Estimates from a network trained on simulations for real and hypothetical materials

[ML-r²SCAN] amorphous Si63Ge23Al14 oxide (remark: a learned potential made the glass): ε(0) = 4.51
[ML-HSE06] amorphous 60.6SiO2-33MgO-6.4Y2O3 (mol%) (remark: a learned potential made the glass): predicted energy gap including band tails = 5.61 eV
[ML-r²SCAN+U] Mg2V10Cr7O43 (space group P21/m, No. 11), at 300 K: lattice thermal conductivity κl in the absence of isotopic disorder = 2.77 W/(m K)
[ML-r²SCAN] WFe4SiB2 (space group I4/mcm, No. 140): plasma energy ħω_p = 2.77 eV